# Neural-network predictions (not first-principles results)

Pnma PdSi(011) deposited on I4<sub>1</sub>/amd TiO<sub>2</sub>(101)
functional: ML-r2SCAN+rVV10 with HSE06 band edges
remark: this method failed a lab check
E<sub>F</sub> − E<sub>v</sub> at the interface: 3.47 eV

I4<sub>1</sub>/amd Zr<sub>9</sub>S<sub>2</sub>(001) deposited on P4<sub>2</sub>/mnm FeF<sub>2</sub>(001)
functional: ML-r2SCAN+rVV10 with HSE06 band edges
remark: this method failed a lab check
E<sub>F</sub> − E<sub>v</sub> at the interface: 2.11 eV

I4<sub>1</sub>/amd Sn(100) deposited on Fm-3m SnF<sub>3</sub>(100)
functional: ML-r2SCAN+rVV10 with HSE06 band edges
remark: this method failed a lab check
E<sub>F</sub> − E<sub>v</sub> at the interface: 3.18 eV

Fm-3m ScSe(100) deposited on Fd-3m Ge(111)
functional: ML-r2SCAN+rVV10 with HSE06 band edges
remark: this method failed a lab check
E<sub>F</sub> − E<sub>v</sub> at the interface: -0.04 eV

R-3m Bi<sub>4</sub>Se<sub>3</sub>(0001) deposited on Pm-3m KZnF<sub>3</sub>(100)
functional: ML-r2SCAN+rVV10 with HSE06 band edges
remark: this method failed a lab check
E<sub>F</sub> − E<sub>v</sub> at the interface: 3.32 eV

Fm-3m Rh(100) on R-3c LaAlO3(0001)
functional: ML-r2SCAN+rVV10 with HSE06 band edges
remark: this method failed a lab check
E<sub>F</sub> − E<sub>v</sub> at the interface: 3.42 eV

P6<sub>3</sub>/mmc Ti(0001) deposited on I-42m Cu<sub>2</sub>CdGeSe<sub>4</sub>(103)
functional: ML-r2SCAN+rVV10 with HSE06 band edges
remark: this method failed a lab check
E<sub>F</sub> − E<sub>v</sub> at the interface: 0.63 eV

Pnnm PtGe<sub>2</sub>(101) deposited on C2/c Nb<sub>2</sub>O<sub>5</sub>(100)
functional: ML-r2SCAN+rVV10 with HSE06 band edges
remark: this method failed a lab check
E<sub>F</sub> − E<sub>v</sub> at the interface: 3.88 eV

Fm-3m Co(110) on P63mc AlN(10-10)
functional: ML-r2SCAN+rVV10 with HSE06 band edges
remark: this method failed a lab check
E<sub>F</sub> − E<sub>v</sub> at the interface: 2.73 eV

I4/m Nb<sub>4</sub>N<sub>5</sub>(001) deposited on Fm-3m K<sub>2</sub>S(111)
functional: ML-r2SCAN+rVV10 with HSE06 band edges
remark: this method failed a lab check
E<sub>F</sub> − E<sub>v</sub> at the interface: 2.87 eV

P63/mmc Ti3AlC2(0001) on Pnnm RuAs2(101)
functional: ML-r2SCAN+rVV10 with HSE06 band edges
remark: this method failed a lab check
E<sub>F</sub> − E<sub>v</sub> at the interface: 0.56 eV

Fm-3m ZrC(100) on Pm-3m Na3OCl(100)
functional: ML-r2SCAN+rVV10 with HSE06 band edges
remark: this method failed a lab check
E<sub>F</sub> − E<sub>v</sub> at the interface: 3.11 eV

Pm-3m TbHg(100) on P41212 SiO2(001)
functional: ML-r2SCAN+rVV10 with HSE06 band edges
remark: this method failed a lab check; 4f levels left out
E<sub>F</sub> − E<sub>v</sub> at the interface: 5.35 eV

Fm-3m ZrN(100) deposited on Pnma SrZrO<sub>3</sub>(001), coincidence cell 2
functional: ML-r2SCAN+rVV10 with HSE06 band edges
remark: this method failed a lab check
E<sub>F</sub> − E<sub>v</sub> at the interface: 4.74 eV

Im-3m Mo(100) deposited on P4<sub>2</sub>/mnm Bi<sub>2</sub>MgO<sub>6</sub>(110)
functional: ML-r2SCAN+rVV10 with HSE06 band edges
remark: this method failed a lab check
E<sub>F</sub> − E<sub>v</sub> at the interface: 2.10 eV

P6<sub>3</sub>/mmc Nb<sub>2</sub>AlC(0001) deposited on P-3m1 CaI<sub>2</sub>(0001), coincidence cell 2
functional: ML-r2SCAN+rVV10 with HSE06 band edges
remark: this method failed a lab check
E<sub>F</sub> − E<sub>v</sub> at the interface: 3.26 eV

Fm-3m Au(110) deposited on Cmc2<sub>1</sub> Ag<sub>5</sub>SbS<sub>4</sub>(010)
functional: ML-r2SCAN+rVV10 with HSE06 band edges
remark: this method failed a lab check
E<sub>F</sub> − E<sub>v</sub> at the interface: 0.91 eV

Pm-3m CuAu3(100) on F-43m InP(110), fit 2
functional: ML-r2SCAN+rVV10 with HSE06 band edges
remark: this method failed a lab check
E<sub>F</sub> − E<sub>v</sub> at the interface: 0.98 eV

Fm-3m TiN(100) deposited on P4/ncc Sr<sub>3</sub>SiO<sub>5</sub>(110)
functional: ML-r2SCAN+rVV10 with HSE06 band edges
remark: this method failed a lab check
E<sub>F</sub> − E<sub>v</sub> at the interface: 3.32 eV

I4/m Ti<sub>5</sub>Te<sub>4</sub>(100) deposited on I-42m Cu<sub>2</sub>HgGeS<sub>4</sub>(110)
functional: ML-r2SCAN+rVV10 with HSE06 band edges
remark: this method failed a lab check
E<sub>F</sub> − E<sub>v</sub> at the interface: 0.80 eV

P4/mmm TiAlN<sub>2</sub>(001) [rock salt (100)] deposited on Pm-3m TlCl(100)
functional: ML-r2SCAN+rVV10 with HSE06 band edges
remark: this method failed a lab check
E<sub>F</sub> − E<sub>v</sub> at the interface: 2.66 eV

Pm-3m RuAl(100) deposited on I-42d MgSiAs<sub>2</sub>(001)
functional: ML-r2SCAN+rVV10 with HSE06 band edges
remark: this method failed a lab check
E<sub>F</sub> − E<sub>v</sub> at the interface: 0.87 eV

I4<sub>1</sub>/amd Mo<sub>2</sub>N(001) deposited on Pm-3m RbHgF<sub>3</sub>(100)
functional: ML-r2SCAN+rVV10 with HSE06 band edges
remark: this method failed a lab check
E<sub>F</sub> − E<sub>v</sub> at the interface: 2.25 eV

P6<sub>3</sub>/mmc Ru(10-11) deposited on P6<sub>3</sub>/mmc WS<sub>2</sub>(0001)
functional: ML-r2SCAN+rVV10 with HSE06 band edges
remark: this method failed a lab check
E<sub>F</sub> − E<sub>v</sub> at the interface: 0.80 eV